## rubidium ditungstate (C2/c)
ML-r²SCAN results
bulk modulus B: 22.8 GPa